Estimates, from a fitted model

Columns: ML-estimated lattice parameter c [nm]; ML-estimated volume per atom [Å³]; ML-estimated thermal conductivity [W/(m K)]; ML-estimated Debye characteristic temperature [K]
BeLi4P2 (R-3m) is 2.199 15.9 4.72 530
CaF6Mn (R-3) is 1.607 14.3 2.57 300
KTeAu0.85Ag0.15 (P63/mmc) is 1.112 31 1.06 150
Al2Co2Eu (P4/nmm) is 0.966 17.3 18.1 330
DyPt2Si2 (P4/nmm) is 0.925 16.9 20.7 250
BaGeSi (R-3m) is 1.245 27 10.6 280
O12RbSn2V3 (R-3) is 1.073 15.3 3.14 370
HoCo4Ge2Pt (R-3m) is 1.072 14.1 10.9 320